{"compound": "Ba2PF", "space_group": "R-3m", "method": "ML-r²SCAN+rVV10", "ab-plane hole mass [m_0]": 3.08}
{"compound": "Gd2H2FCl3", "space_group": "P3m1", "method": "ML-r²SCAN+rVV10", "ab-plane hole mass [m_0]": 2.78}
{"compound": "Sr3Zr2TiO9", "space_group": "P-3m1", "method": "ML-r²SCAN", "ab-plane hole mass [m_0]": 2.10}
{"compound": "NaTcF6", "space_group": "R-3, no. 148", "method": "ML-r²SCAN", "ab-plane hole mass [m_0]": 16.9}
{"compound": "CsRb2TaTe4", "space_group": "I-42m, no. 121", "method": "ML-r²SCAN+rVV10", "ab-plane hole mass [m_0]": 0.97}
{"compound": "Cs4InBr5", "space_group": "I4", "method": "ML-r²SCAN+rVV10", "ab-plane hole mass [m_0]": 7.8}
{"compound": "NaVO3", "space_group": "R3m", "method": "ML-r²SCAN", "ab-plane hole mass [m_0]": 2.10}
{"compound": "La2Ag2O2TeSe", "space_group": "P4mm, no. 99", "method": "ML-r²SCAN", "ab-plane hole mass [m_0]": 0.44}
{"compound": "CaMg3Si4N8", "space_group": "I-42d", "method": "ML-r²SCAN", "ab-plane hole mass [m_0]": 4.0}
{"compound": "TlAgZnBr4", "space_group": "I-4", "method": "ML-r²SCAN+U+rVV10", "ab-plane hole mass [m_0]": 2.02}
{"compound": "LaZnSbO", "space_group": "P4/nmm, no. 129", "method": "ML-r²SCAN", "ab-plane hole mass [m_0]": 0.268}
{"compound": "Hf2GaTeAsO11", "space_group": "I-4, no. 82", "method": "ML-r²SCAN", "ab-plane hole mass [m_0]": 4.4}
{"compound": "RbSn2(PO4)3", "space_group": "R-3c, no. 167", "method": "ML-r²SCAN", "ab-plane hole mass [m_0]": 3.2}
{"compound": "Ba3Cl2F4", "space_group": "I4/mmm", "method": "ML-r²SCAN", "ab-plane hole mass [m_0]": 2.72}
{"compound": "AgAlSiO4", "space_group": "I-4, no. 82", "method": "ML-r²SCAN", "ab-plane hole mass [m_0]": 5.6}
{"compound": "Cs2CeBi2O6", "space_group": "R-3m, no. 166", "method": "ML-r²SCAN+U", "ab-plane hole mass [m_0]": 2.12}
{"compound": "BaCa5Sc2F18", "space_group": "P4122", "method": "ML-r²SCAN", "ab-plane hole mass [m_0]": 16.1}
{"compound": "BaCa2Te3As2P4", "space_group": "R3m, no. 160", "method": "ML-r²SCAN+rVV10", "ab-plane hole mass [m_0]": 0.51}
{"compound": "Sr2GdMoO6", "space_group": "I4/mmm, no. 139", "method": "ML-r²SCAN+U", "ab-plane hole mass [m_0]": 4.1}
{"compound": "PtP2S6", "space_group": "R3, no. 146", "method": "ML-r²SCAN+rVV10", "ab-plane hole mass [m_0]": 1.82}
{"compound": "Sr3N2 (strontium nitride)", "space_group": "R-3c, no. 167", "method": "ML-r²SCAN", "ab-plane hole mass [m_0]": 3.4}
{"compound": "AgY2SbO6", "space_group": "R3, no. 146", "method": "ML-r²SCAN", "ab-plane hole mass [m_0]": 6.4}
{"compound": "BaCdZn2F8", "space_group": "I-4", "method": "ML-r²SCAN", "ab-plane hole mass [m_0]": 8.0}
{"compound": "LiEuMo2O8", "space_group": "I-4", "method": "ML-r²SCAN", "ab-plane hole mass [m_0]": 5.3}
{"compound": "MgAs2Cl2", "space_group": "P-3m1, no. 164", "method": "ML-r²SCAN", "ab-plane hole mass [m_0]": 0.87}
{"compound": "LaHO", "space_group": "P-6m2", "method": "ML-r²SCAN", "ab-plane hole mass [m_0]": 1.18}
{"compound": "VI2 (vanadium diiodide)", "space_group": "P-3m1, no. 164", "method": "ML-r²SCAN+rVV10", "ab-plane hole mass [m_0]": 4.7}
{"compound": "CsIF2", "space_group": "R-3m, no. 166", "method": "ML-r²SCAN", "ab-plane hole mass [m_0]": 3.6}
{"compound": "CsEuBi", "space_group": "P4/nmm, no. 129", "method": "ML-r²SCAN+rVV10", "ab-plane hole mass [m_0]": 34}
{"compound": "NaRbCaH4", "space_group": "I4mm, no. 107", "method": "ML-r²SCAN", "ab-plane hole mass [m_0]": 2.69}
{"compound": "Na6HgGeS5", "space_group": "P6_3mc, no. 186", "method": "ML-r²SCAN+rVV10", "ab-plane hole mass [m_0]": 4.3}